Estimated by a model fitted to DFT

We ran ML-estimated r2SCAN+rVV10 on the LaMg (100) (Pm-3m)/Ti (10-11) (P6_3/mmc) interface and found that its ideal work of separation (W_sep) is 2.3 J/m².